Estimates, from a fitted model

# ML-estimated formation enthalpy [eV atom⁻¹]; ML-estimated atomic volume [Å³ per atom]; ML-estimated Debye temperature θ_D [kelvins]; ML-estimated microhardness [HV]; ML-estimated highest Γ-point phonon frequency [THz]
TiGaRu2 -0.66 14.00 440 800 7.4
Ag4PbO4 -0.42 15.42 170 190 16
KNa2N 0.18 23.8 260 140 10
HfSi0.86Zn2.14 -0.45 15.93 360 532 10
CsS2 -0.86 34.1 130 80 16
CdClI -1.00 30.4 140 51 6.3
Sr5As2O10 -2.77 14.91 400 527 25
Hg3Te5 -0.11 31.6 130 67 4.9